Rough figures, taken from calculations and perturbed at random

Q: What does approximate HSE06 give for a complex of carbon at an oxygen site and a hydrogen interstitial in ferroelectric orthorhombic HfO2 (remark: C_O–H_i(+5) may not be converged; the host may rearrange around C_O(+4))?
A: The binding energy (positive if they attract) (C_O(+4) + H_i(+1) → C_O–H_i(+5)) is -0.11 eV.